amorphous Ge0.8Al0.2O1.9 on GaN
functional: ML-r2SCAN with hybrid band edges
remark: a learned potential made the glass; this method failed a lab check
conduction band discontinuity (Ge0.8Al0.2O1.9 minus GaN): 1.29 eV

P0.9Ca0.1O2.35 on 3C-SiC
functional: ML-r2SCAN with hybrid band edges
remark: a learned potential made the glass; this method failed a lab check
conduction band discontinuity (P0.9Ca0.1O2.35 minus 3C-SiC): 3.96 eV

P0.5Sc0.5O1.22N0.52 on WSe2 monolayer
functional: ML-r2SCAN with hybrid band edges
remark: a learned potential made the glass; this method failed a lab check
conduction band discontinuity (P0.5Sc0.5O1.22N0.52 minus WSe2): 1.74 eV

Ba0.6Ti0.4O1.4 on AlGaAs2
functional: ML-r2SCAN with hybrid band edges
remark: a learned potential made the glass; this method failed a lab check
conduction band discontinuity (Ba0.6Ti0.4O1.4 minus AlGaAs2): 1.24 eV

Ge3Al4 on MoS2 monolayer
functional: ML-r2SCAN with hybrid band edges
remark: a learned potential made the glass; this method failed a lab check
conduction band discontinuity (Ge3Al4 minus MoS2): 1.11 eV

Al0.8Hf0.2O1.6 on GaSb
functional: ML-r2SCAN with hybrid band edges
remark: a learned potential made the glass; this method failed a lab check
conduction band discontinuity (Al0.8Hf0.2O1.6 minus GaSb): 2.50 eV

Hf0.9La0.1O1.95 on 4H-SiC
functional: ML-r2SCAN with hybrid band edges
remark: a learned potential made the glass; this method failed a lab check
conduction band discontinuity (Hf0.9La0.1O1.95 minus 4H-SiC): 0.83 eV

Ca0.6Ga0.4O1.2 on InGaAs2
functional: ML-r2SCAN with hybrid band edges, after melting in r2SCAN
remark: this method failed a lab check
conduction band discontinuity (Ca0.6Ga0.4O1.2 minus InGaAs2): 1.95 eV

B0.9Si0.1O1.13N0.28 on GaN
functional: ML-r2SCAN with hybrid band edges
remark: a learned potential made the glass; this method failed a lab check
conduction band discontinuity (B0.9Si0.1O1.13N0.28 minus GaN): 4.37 eV

Sm0.7Ta0.3O1.8 on 4H-SiC
functional: ML-r2SCAN with hybrid band edges
remark: a learned potential made the glass; this method failed a lab check; 4f levels left out
conduction band discontinuity (Sm0.7Ta0.3O1.8 minus 4H-SiC): 0.19 eV

amorphous Si0.6B0.4O1.8 on monolayer MoSe2
functional: ML-r2SCAN with hybrid band edges
remark: a learned potential made the glass; this method failed a lab check
conduction band discontinuity (Si0.6B0.4O1.8 minus MoSe2): 2.99 eV

BaxCa1−xO (x = 0.7) on 4H-SiC
functional: ML-r2SCAN with hybrid band edges
remark: a learned potential made the glass; this method failed a lab check
conduction band discontinuity (Ba0.7Ca0.3O1 minus 4H-SiC): -0.56 eV

GaO1.09N0.27 on GaN
functional: ML-r2SCAN with hybrid band edges
remark: a learned potential made the glass; this method failed a lab check
conduction band discontinuity (Ga1O1.09N0.27 minus GaN): 0.17 eV

Ba0.8Nb0.2Te1.11N0.12 on 4H-SiC
functional: ML-r2SCAN with hybrid band edges
remark: a learned potential made the glass; this method failed a lab check
conduction band discontinuity (Ba0.8Nb0.2Te1.11N0.12 minus 4H-SiC): 0.23 eV

Tb2O3 on Si3Ge
functional: ML-r2SCAN with hybrid band edges
remark: a learned potential made the glass; this method failed a lab check; 4f levels left out
conduction band discontinuity (Tb2O3 minus Si3Ge): 1.70 eV

amorphous Ge0.6Ho0.4O1.2 on monolayer MoSe2
functional: ML-r2SCAN with hybrid band edges
remark: a learned potential made the glass; this method failed a lab check; 4f levels left out
conduction band discontinuity (Ge0.6Ho0.4O1.2 minus MoSe2): 1.42 eV

La0.8Nb0.2O1.7 on InGaAs2
functional: ML-r2SCAN with hybrid band edges
remark: a learned potential made the glass; this method failed a lab check
conduction band discontinuity (La0.8Nb0.2O1.7 minus InGaAs2): 2.69 eV

Zr0.7Ta0.3O2.15 on 4H-SiC
functional: ML-r2SCAN with hybrid band edges
remark: a learned potential made the glass; this method failed a lab check
conduction band discontinuity (Zr0.7Ta0.3O2.15 minus 4H-SiC): 0.31 eV

B2O3 on 4H-SiC
functional: ML-r2SCAN with hybrid band edges
remark: a learned potential made the glass; this method failed a lab check
conduction band discontinuity (B2O3 minus 4H-SiC): 3.68 eV

Be0.8Ti0.2O1.2 on Ge7Sn
functional: ML-r2SCAN with hybrid band edges
remark: a learned potential made the glass; this method failed a lab check
conduction band discontinuity (Be0.8Ti0.2O1.2 minus Ge7Sn): 2.64 eV

amorphous MgGeO2 on 4H-SiC
functional: ML-r2SCAN with hybrid band edges
remark: a learned potential made the glass; this method failed a lab check
conduction band discontinuity (MgGeO2 minus 4H-SiC): -0.20 eV

Ta0.9Sr0.1O2.35 on MoSe2 monolayer
functional: ML-r2SCAN with hybrid band edges
remark: a learned potential made the glass; this method failed a lab check
conduction band discontinuity (Ta0.9Sr0.1O2.35 minus MoSe2): 0.91 eV

N2Si2O9 on 4H-SiC
functional: ML-r2SCAN with hybrid band edges
remark: a learned potential made the glass; this method failed a lab check
conduction band discontinuity (N2Si2O9 minus 4H-SiC): 2.35 eV

Nb0.9Si0.1O2.05 on MoS2 monolayer
functional: ML-r2SCAN with hybrid band edges
remark: a learned potential made the glass; this method failed a lab check
conduction band discontinuity (Nb0.9Si0.1O2.05 minus MoS2): 0.48 eV

MgO0.73N0.18 on GaN
functional: ML-r2SCAN with hybrid band edges
remark: a learned potential made the glass; this method failed a lab check
conduction band discontinuity (Mg1O0.73N0.18 minus GaN): 0.15 eV

amorphous La0.7Hf0.3O1.41N0.16 on monolayer WSe2
functional: ML-r2SCAN with hybrid band edges
remark: a learned potential made the glass; this method failed a lab check
conduction band discontinuity (La0.7Hf0.3O1.41N0.16 minus WSe2): 2.77 eV

Al0.6Ti0.4O1.7 on InAlAs2
functional: ML-r2SCAN with hybrid band edges
remark: a learned potential made the glass; this method failed a lab check
conduction band discontinuity (Al0.6Ti0.4O1.7 minus InAlAs2): 0.98 eV

Y0.6Si0.4O1.7 on GaSb
functional: ML-r2SCAN with hybrid band edges
remark: a learned potential made the glass; this method failed a lab check
conduction band discontinuity (Y0.6Si0.4O1.7 minus GaSb): 2.76 eV

Ga0.8Ti0.2O1.16N0.29 on 4H-SiC
functional: ML-r2SCAN with hybrid band edges
remark: a learned potential made the glass; this method failed a lab check
conduction band discontinuity (Ga0.8Ti0.2O1.16N0.29 minus 4H-SiC): -0.54 eV

Y2O3 on SiGe
functional: ML-r2SCAN with hybrid band edges
remark: a learned potential made the glass; this method failed a lab check
conduction band discontinuity (Y2O3 minus SiGe): 1.87 eV

Hf0.7B0.3O1.85 on GaN
functional: ML-r2SCAN with hybrid band edges
remark: a learned potential made the glass; this method failed a lab check
conduction band discontinuity (Hf0.7B0.3O1.85 minus GaN): 2.38 eV

Zn0.6Y0.4O1.2 on Si3Ge
functional: ML-r2SCAN with hybrid band edges
remark: a learned potential made the glass; this method failed a lab check
conduction band discontinuity (Zn0.6Y0.4O1.2 minus Si3Ge): 0.45 eV